Estimated by a model fitted to DFT

## I4/mmm TaNi2(112) on Fm-3m LiI(110)
ML-r2SCAN+rVV10 results
remark: this method failed a lab check: work of separation
work per unit area to separate the interface into two free surfaces: 0.88 J m⁻²